Values estimated by a neural network for materials that may not exist.

* CaSeO4 (space group I41/a), Li on Ca's site: ML-r²SCAN with HSE06 band edges (remark: further charges may be stable) (0/−) charge transition level above the VBM 1.45 eV
* BaGeS2 (space group P21/c), (001) surface: an ML model of the study of adsorption in HSE06 (starting from r²SCAN+rVV10's structures) E_ads(H) from HSE06 0.97 eV
* V3RuGa2C2 (space group P3m1, no. 156): ML-DFT (r2SCAN) compression modulus 202 GPa
* Au (111)–ML BiOI interface: ML-r²SCAN+rVV10 unrelaxed separation energy per unit area 0.43 J m-2
* Ga7InP8 (space group F-43m, no. 216), vacancy on the P sublattice (VP): ML-DD-RSH-CAM (remark: further charges may be stable) (0/−) charge transition level above the VBM 1.34 eV
* Ca3SnO (110) (Pm-3m) on InSe (0001) (P-6m2): ML-r²SCAN+rVV10 with HSE06 band edges valence band offset (Ca3SnO relative to InSe) 1.40 eV
* NaBr (100) (Fm-3m) on Cu3TaSe4 (100) (P-43m): ML-r²SCAN+rVV10 with HSE06 band edges valence band offset (NaBr relative to Cu3TaSe4) -1.82 eV
* InGaAs2 (space group I-42d, no. 122), Te substitutional on In (TeIn), in the growth that favours it most: ML-r²SCAN+rVV10 with HSE06 band edges (remark: further charges may be stable) formation energy for EF in the middle of the band gap 1.53 eV
* ScAs2 (space group P42/mnm, no. 136): ML-DFT (r2SCAN) compression modulus 83 GPa
* Mg3V3Sb2PO15 (space group Cc, no. 9): ML-r²SCAN+U estimated energy band gap 1.47 eV
* amorphous Ta59Ti29Hf12 oxide: ML-r²SCAN with HSE06's shift (remark: a learned potential made the glass; this method failed a lab check) estimated Tauc gap energy ET 4.36 eV
* ZrW3B4 (space group Amm2, no. 38), (120) slab: ML-DFT (r2SCAN) surface formation energy 2.82 J m-2
* 4H-SiC (0001) with a TiAl2 overlayer: ML-DFT (r2SCAN) interfacial energy γ 1.57 J m-2
* NbMoGa8 (space group Pm-3m, no. 221): ML-DFT (r2SCAN) E_form -0.16 eV atom⁻¹
* Hf3Ti4As4 (space group Immm): ML-DFT (r2SCAN) E_form -0.92 eV atom⁻¹
* Al (space group I4/mmm), dilute Bi solute: ML-DFT (r2SCAN) solution enthalpy referenced to the pure solute element 1.81 eV